Machine-learning estimates, not calculations

With estimated r2SCAN+rVV10, we obtain for the orthorhombic SrSn(010)/rhombohedral Bi4Te3(10-14) interface (remark: this method failed a lab check: work of separation) a work of separation of 0.95 J/m2.

With estimated r2SCAN+rVV10, we obtain for the cubic NiMnSb(111)/orthorhombic Co2Si(101) interface a work of separation of 4.12 J/m2.

With estimated r2SCAN+rVV10, we obtain for the monoclinic MgWO4(11-1)/tetragonal ZnF2(101) interface a work of separation of 0.7 J/m2.

Calculations on the cubic MgAu(111)/monoclinic ZrTe3(001) interface with estimated r2SCAN+rVV10 yield a work of separation of 0.96 J/m2.